Surrogate-model predictions for materials that may not exist:

ML-r2SCAN with HSE06 band edges run on polar orthorhombic HfO2 (Pca21, No. 29), substitutional chromium on the hafnium site (remark: further charges may be stable) finished: donor ionization energy (1+/0) = 5.02 eV
ML-HSE06 run on orthorhombic MgGeS3 (Cmcm, No. 63), sulfur self-interstitial (remark: further charges may be stable) finished: donor ionization energy (1+/0) = 0.81 eV
ML-HSE06 run on trigonal PdBaTeO6 (P312, No. 149), substitutional lanthanum on the barium site (remark: further charges may be stable) finished: donor ionization energy (1+/0) = 0.98 eV
ML-r2SCAN with HSE06 band edges run on monoclinic VKO2F2 (P21, No. 4), substitutional chlorine on the oxygen site (remark: further charges may be stable) finished: donor ionization energy (1+/0) = 1.74 eV
ML-HSE06 run on tetragonal PbGaAgSiS4 (I-4, No. 82), substitutional calcium on the lead site (remark: further charges may be stable) finished: donor ionization energy (1+/0) = 1.90 eV
ML-r2SCAN with HSE06 band edges run on trigonal Cs2Mg2Ca3As4 (P-3m1, No. 164), arsenic vacancy (remark: further charges may be stable) finished: donor ionization energy (1+/0) = 0.07 eV
ML-HSE06 run on monoclinic Be2Mn2GeO6 (Pm, No. 6), substitutional calcium on the manganese site (remark: further charges may be stable) finished: donor ionization energy (1+/0) = 2.85 eV
ML-r2SCAN+rVV10 with HSE06 band edges run on rhombohedral Cd4SeS3 (R3m, No. 160), substitutional indium on the cadmium site (remark: further charges may be stable) finished: donor ionization energy (1+/0) = 0.01 eV
ML-r2SCAN with HSE06 band edges run on CuZrO3 (Pnma), Cu on Zr's site (remark: further charges may be stable) finished: donor ionization energy (1+/0) = 2.99 eV
ML-r2SCAN with HSE06 band edges run on Gd2ZnTiO6 (P21/c), O vacancy (remark: further charges may be stable) finished: donor ionization energy (1+/0) = 1.41 eV
ML-r2SCAN with HSE06 band edges run on monoclinic NaK3Si4 (P21/c, No. 14), silicon on the potassium site (remark: further charges may be stable) finished: donor ionization energy (1+/0) = 0.89 eV
ML-HSE06 run on MgHgCd2S4 (I-42m), Ni on Mg's site (remark: further charges may be stable) finished: donor ionization energy (1+/0) = 1.78 eV